Within ML-r²SCAN, tetragonal Sc₂NiGa intermetallic [P4/mmm] is found to have a hydrostatic bulk modulus of 98 GPa.

Within ML-r²SCAN, monoclinic La₉Ti₂GeAsO₂₂ [Cc] is found to have a hydrostatic bulk modulus of 126 GPa.

Within ML-r²SCAN, orthorhombic IrNbW₆ intermetallic [Cmmm] is found to have a hydrostatic bulk modulus of 312 GPa.

triclinic Ba₂CuCd(P₂O₇)₂ [P1] was studied in ML-r²SCAN+U, where its hydrostatic bulk modulus equals 61 GPa.

Within ML-r²SCAN, tetragonal V₄W₃Zn intermetallic [P4/mmm] is found to have a hydrostatic bulk modulus of 218 GPa.

orthorhombic Co₃Ti intermetallic [Pmmn] was studied in ML-r²SCAN, where its hydrostatic bulk modulus equals 181 GPa.

Sr2Au4InSi3 [P-4m2] was studied in ML-r²SCAN, where its hydrostatic bulk modulus equals 88 GPa.

Within ML-r²SCAN, monoclinic Ge₃Pd₂Sb₄ [C2/m] is found to have a hydrostatic bulk modulus of 75 GPa.